Formula  Space group  Case  Functional  Remark  Result
CaSi2  P-3m1  (01-11) surface  ML-BEEF-vdW, on RPBE's structures  -  energy of adsorption Ead of hydrogen at the BEEF-vdW level -0.35 eV
LiYScGe2  R3m  -  ML-r2SCAN meta-GGA  -  direction-averaged coefficient of linear thermal expansion (CLTE) at room temperature 13.0 ppm/°C
Er3Zn4Si4  Immm, No. 71  -  ML-r2SCAN meta-GGA  -  G 63 GPa
amorphous SrTaOxNy (Sr:Ta = 60:40, O:N = 72:28)  -  -  ML-r2SCAN meta-GGA  a learned potential made the glass  estimated band gap Eg including band-tail states 2.89 eV
SrCuP  P6_3/mmc, No. 194  Li dopant on a Sr site, defect formation energy minimized over growth conditions  ML-r²SCAN with HSE06 band edges  further charges may be stable  formation energy for EF in the middle of the band gap 0.18 eV
Cu alloyed with Bi (T = 750 K)  -  -  ML-r2SCAN meta-GGA  -  free energy of solute segregation to grain boundaries -1.02 eV
amorphous SiO2/HfO2 with a mixed-oxide dipole layer (75% Na, 25% Be)  -  -  ML-r2SCAN meta-GGA  a learned potential made the glass; this method failed a lab check; the HfO2 is largely crystalline  Vth shift -1.317 V
SiOCl2  P-1  (212) surface, from the bulk band edges  ML-HSE06 hybrid DFT  -  ionization energy 8.80 eV